Estimates, from a fitted model

ML-estimated total thermal conductivity [W/m·K]:
Cl9Nb2Se4Tl5 = 0.457
Cs2RuCl6 = 0.73
rhombohedral Cl6K4Pb (R-3c, rhombohedral) = 0.67
KZnBi = 2.11
Ge0.96Sn0.04S = 1.49
Ga6GeTe10 = 1.29
Ag2Br3Cs = 0.170
SrAl2GeS6 = 1.09
Tl0.9212Ca0.0188Mo3Se3 = 1.49
Co2S4Sn = 2.99
Ag5RbTe3 = 0.193
YP2Ir2 = 13.1
As2Mg3Na3Sb3Zn3 = 1.55
MnO6Sm2Zn = 2.21
BiCl0.95F0.05O = 1.03
NaH0.8F0.2 = 4.41
AgSb3 = 11.3
Fe2GaW = 14.5
F6Te = 1.91
Ti2.9Cr0.1Se4Cl = 1.73
LiY0.3Lu0.7F4 = 3.88
Ca0.88Sr0.12F2 = 4.85
Zn0.94Be0.06Se = 6.9
Ge0.13Sn0.87Te = 1.42